ML estimates for possibly hypothetical materials (not first-principles results)

non-crystalline Se57Ge29S14 by ML-r2SCAN+rVV10 (remark: a learned potential made the glass) → formation energy relative to the pure elements -0.19 eV per atom
a-Ni43Ti30B19P8 by ML-r2SCAN meta-GGA (remark: a learned potential made the glass) → formation energy relative to the pure elements -0.49 eV per atom
amorphous Co66Al16P18 by ML-r2SCAN meta-GGA (remark: a learned potential made the glass) → formation energy relative to the pure elements -0.20 eV per atom
amorphous Hf74Ti18Te8 oxide by ML-r2SCAN+rVV10 (remark: a learned potential made the glass) → formation energy relative to the pure elements -3.46 eV per atom
non-crystalline Sb30S30As21Se19 by ML-r2SCAN+rVV10 (remark: a learned potential made the glass) → formation energy relative to the pure elements -0.11 eV per atom
non-crystalline HfO2-Al2O3-Ta2O5-TiO2 (24.7 mol% Al2O3, 10.4 mol% TiO2 and 5.2 mol% Ta2O5, balance HfO2) by ML-r2SCAN+rVV10 (remark: a learned potential made the glass) → formation energy relative to the pure elements -3.46 eV per atom
non-crystalline Al2O3-ZrO2-SiO2 (38.9 mol% Al2O3 and 9.7 mol% SiO2, balance ZrO2) by ML-r2SCAN+rVV10 (remark: a learned potential made the glass) → formation energy relative to the pure elements -3.37 eV per atom
non-crystalline Te44Se38P18 by ML-r2SCAN+rVV10 (remark: a learned potential made the glass) → formation energy relative to the pure elements 0.08 eV per atom
amorphous Si77B18H5 at 2.292 g/cm³ by ML-r2SCAN+rVV10 (remark: a learned potential made the glass) → formation energy relative to the pure elements 0.30 eV per atom
non-crystalline Al2O3-HfO2-Ta2O5-La2O3 (32.1 mol% Al2O3, 8 mol% Ta2O5 and 5.8 mol% La2O3, balance HfO2) by ML-r2SCAN+rVV10 (remark: a learned potential made the glass) → formation energy relative to the pure elements -3.45 eV per atom
amorphous In20Se29Si51 by ML-r2SCAN+rVV10 (remark: a learned potential made the glass) → formation energy relative to the pure elements -0.15 eV per atom
non-crystalline MgO-Al2O3-SiO2 (29.4 mol% SiO2 and 17.6 mol% Al2O3, balance MgO) by ML-r2SCAN+rVV10 (remark: a learned potential made the glass) → formation energy relative to the pure elements -3.05 eV per atom
amorphous P39H37N24 at 1.738 g/cm³ by ML-r2SCAN+rVV10 (remark: a learned potential made the glass) → formation energy relative to the pure elements -0.29 eV per atom
non-crystalline S37Sb33Se19Ga11 by ML-r2SCAN+rVV10 (remark: a learned potential made the glass) → formation energy relative to the pure elements -0.30 eV per atom
non-crystalline La0.68Al0.14Y0.11Nb0.07O0.92N0.43 by ML-r2SCAN+rVV10 (remark: a learned potential made the glass) → formation energy relative to the pure elements -2.89 eV per atom
non-crystalline S76Se24 by ML-r2SCAN+rVV10 (remark: a learned potential made the glass) → formation energy relative to the pure elements 0.08 eV per atom
amorphous Si62B28Ca10 oxynitride with 18% N by ML-r2SCAN+rVV10 (remark: a learned potential made the glass) → formation energy relative to the pure elements -2.52 eV per atom
non-crystalline GeO2-WO3-SiO2 (22 mol% WO3 and 20 mol% SiO2, balance GeO2) by ML-r2SCAN+rVV10 (remark: a learned potential made the glass) → formation energy relative to the pure elements -2.05 eV per atom
amorphous Al48Ta40Zr12 oxide by ML-r2SCAN+rVV10 (remark: a learned potential made the glass) → formation energy relative to the pure elements -3.18 eV per atom
amorphous Hf52Al30La18 oxide by ML-r2SCAN+rVV10 (remark: a learned potential made the glass) → formation energy relative to the pure elements -3.62 eV per atom
non-crystalline Si0.66B0.22Zr0.12O0.83N0.71 by ML-r2SCAN+rVV10 (remark: a learned potential made the glass) → formation energy relative to the pure elements -2.01 eV per atom
non-crystalline Bi2O3-Ta2O5-Nb2O5 (33 mol% Ta2O5 and 33 mol% Nb2O5, balance Bi2O3) by ML-r2SCAN+rVV10 (remark: a learned potential made the glass) → formation energy relative to the pure elements -2.53 eV per atom
a-Co50Fe23B19Ta8 by ML-r2SCAN meta-GGA (remark: a learned potential made the glass) → formation energy relative to the pure elements 0.00 eV per atom
non-crystalline Ta2O5-SiO2-WO3 (37.6 mol% SiO2 and 12 mol% WO3, balance Ta2O5) by ML-r2SCAN+rVV10 (remark: a learned potential made the glass) → formation energy relative to the pure elements -2.93 eV per atom
non-crystalline Si0.51C0.11N0.27H0.11 (mass density 2.798 g cm⁻³) by ML-r2SCAN+rVV10 (remark: a learned potential made the glass) → formation energy relative to the pure elements -0.37 eV per atom
non-crystalline S53V25Te22 by ML-r2SCAN+rVV10 (remark: a learned potential made the glass) → formation energy relative to the pure elements -0.45 eV per atom
amorphous Si55Ti45 oxynitride with 17% N by ML-r2SCAN+rVV10 (remark: a learned potential made the glass) → formation energy relative to the pure elements -2.74 eV per atom
amorphous Ba49Al32B19 oxynitride with 17% N by ML-r2SCAN+rVV10 (remark: a learned potential made the glass) → formation energy relative to the pure elements -2.76 eV per atom
amorphous Hf54Cu46 oxide by ML-r2SCAN+rVV10 (remark: a learned potential made the glass) → formation energy relative to the pure elements -2.84 eV per atom
non-crystalline Mo92N4La4 (mass density 2.710 g cm⁻³) by ML-r2SCAN+rVV10 (remark: a learned potential made the glass) → formation energy relative to the pure elements 0.45 eV per atom
non-crystalline TiO2-SiO2-BaO-Y2O3 (21.6 mol% SiO2, 19.6 mol% BaO and 3.1 mol% Y2O3, balance TiO2) by ML-r2SCAN+rVV10 (remark: a learned potential made the glass) → formation energy relative to the pure elements -3.32 eV per atom
non-crystalline Al2O3-La2O3-HfO2 (29.1 mol% HfO2 and 20.5 mol% La2O3, balance Al2O3) by ML-r2SCAN+rVV10 (remark: a learned potential made the glass) → formation energy relative to the pure elements -3.47 eV per atom